# ML estimates for possibly hypothetical materials (not simulated directly)

With ML-r2SCAN meta-GGA, we obtain for PtWRh₂ (P4/mmm) an absorption cross section per particle volume (C_abs/V) for a small sphere immersed in water, 400 to 700 nm of 7.12 μm²/μm³.
Calculations on HgAlCl₃ (P2₁) with ML-r²SCAN+rVV10 yield an energy distance from the lowest conduction band to the next of 0.58 eV.